Mg₃In in Pmmn, no. 59; ML-PBEsol+SOC; ρ(300 K) 9.4 μΩ cm